# Values estimated by a neural network for real and hypothetical materials

Co₃Pb/Al₂O₃ interface
functional: ML-r²SCAN
remark: a learned potential made the glass; this method failed a lab check
eWF: 4.3 eV

Lu₃Al/HfSiO₄ interface
functional: ML-r²SCAN
remark: a learned potential made the glass; this method failed a lab check
eWF: 3.7 eV

Ni₃W/ZrO₂ interface
functional: ML-r²SCAN
remark: a learned potential made the glass; this method failed a lab check
eWF: 4.3 eV

TlV/HfO₂ interface, interfacial oxygen 7 nm⁻²
functional: ML-r²SCAN
remark: a learned potential made the glass; this method failed a lab check
eWF: 4.5 eV